| Formula | Space group | Case | Functional | Mean electron mass [electron masses] |
|---|---|---|---|---|
| ordered Cd0.8Zn0.2Te | P6_3mc, hexagonal | carriers: electrons | ML-HSE06 with spin-orbit coupling where it matters, over all directions | 0.116 |